Surrogate-model predictions

According to ML-r2SCAN+rVV10, the TiIr₃(100) [Pm3̄m]/ZrIr₃(110) [Pm3̄m] interface has a W_sep of 5.43 J m⁻².
At the ML-r2SCAN+rVV10 level, Pm-3n Mo3Ge(100) on Fm-3m HfN(100) shows a W_sep of 2.98 J m⁻².
At the ML-r2SCAN+rVV10 level, the Er(101̄0) [P6₃/mmc]/Au(100) [Fm3̄m] interface shows a W_sep of 3.62 J m⁻².
According to ML-r2SCAN+rVV10, the ZrTe₂(0001) [P3̄m1]/RuAl₂(001) [Fddd] interface (remark: this method failed a lab check: work of separation) has a W_sep of 0.8 J m⁻².
According to ML-r2SCAN+rVV10, Pm-3m Ti3AlC(111) on R-3 NiTiO3(0001) (remark: this method failed a lab check: work of separation) has a W_sep of 2.97 J m⁻².
According to ML-r2SCAN+rVV10, the HfB₂(0001) [P6/mmm]/Ir₂P(110) [Fm3̄m] interface has a W_sep of 5.64 J m⁻².
At the ML-r2SCAN+rVV10 level, Mg(0001) on SiO2(101) (α-cristobalite structure) (remark: this method failed a lab check: a work of adhesion's change between two substrates) shows a W_sep of 0.17 J m⁻².
According to ML-r2SCAN+rVV10, the Cu₂GeTe₃(010) [Imm2]/Cr₂AlC(0001) [P6₃/mmc] interface has a W_sep of 2.54 J m⁻².
At the ML-r2SCAN+rVV10 level, the SrZrO₃(010) [Pnma]/Mg₃NF₃(100) [Pm3̄m] interface shows a W_sep of 2.56 J m⁻².
According to ML-r2SCAN+rVV10, the Rh₂P(111) [Fm3̄m]/PrMg(100) [Pm3̄m] interface has a W_sep of 3.05 J m⁻².
According to ML-r2SCAN+rVV10, Im-3m Ta(110) on Fm-3m LaH2(111) has a W_sep of 2.19 J m⁻².
At the ML-r2SCAN+rVV10 level, a film of Sr(001) on K-terminated cubic perovskite-type KMgF₃(001) (remark: this method failed a lab check: a work of adhesion's change between two substrates) shows a W_sep of 0.2 J m⁻².
According to ML-r2SCAN+rVV10, Fm-3m TiC(100) on Pm-3m TiRe(100) has a W_sep of 6.48 J m⁻².
At the ML-r2SCAN+rVV10 level, the MoC(101̄0) [P6̄m2]/Nb(110) [Im3̄m] interface shows a W_sep of 6.46 J m⁻².
According to ML-r2SCAN+rVV10, P63/mmc Ti2GaN(10-11) on P63/mmc Ti(10-11) has a W_sep of 3.8 J m⁻².
According to ML-r2SCAN+rVV10, the Co₂FeAl(110) [Fm3̄m]/YSe(100) [Fm3̄m] interface has a W_sep of 1.97 J m⁻².
According to ML-r2SCAN+rVV10, the Nb₃Ge(100) [Pm3̄n]/TaC(100) [Fm3̄m] interface has a W_sep of 3 J m⁻².
According to ML-r2SCAN+rVV10, the Pt₂Si(112) [I4/mmm]/TiS₃(001) [P2₁/m] interface (remark: this method failed a lab check: work of separation) has a W_sep of 0.7 J m⁻².
At the ML-r2SCAN+rVV10 level, P63/mmc Ta2AlC(0001) on P-62m Yb3Si5(10-11) shows a W_sep of 3.71 J m⁻².
According to ML-r2SCAN+rVV10, the TaO₂(100) [P4₂/mnm]/SnTe(100) [Fm3̄m] interface (remark: this method failed a lab check: work of separation) has a W_sep of 0.41 J m⁻².
According to ML-r2SCAN+rVV10, the TaRu(110) [P4/mmm]/YbSi₂(101̄1) [P6/mmm] interface has a W_sep of 3.31 J m⁻².
At the ML-r2SCAN+rVV10 level, P-3m1 CaZn2P2(10-11) on I4/mmm K2HgO2(001) shows a W_sep of 0.55 J m⁻².
At the ML-r2SCAN+rVV10 level, the NiB(110) [Cmcm]/LaRh(001) [Cmcm] interface shows a W_sep of 3.19 J m⁻².
At the ML-r2SCAN+rVV10 level, the CdF₂(111) [Fm3̄m]/Al₅C₃N(0001) [P6₃/mmc] interface shows a W_sep of 0.89 J m⁻².